Surrogate-model predictions

Pnma PtGe(001) on P-3m1 MgI2(0001) was studied in estimated r2SCAN+rVV10 (remark: this method failed a lab check: work of separation), where its work per unit area to separate the interface into two free surfaces equals 0.24 J/m2.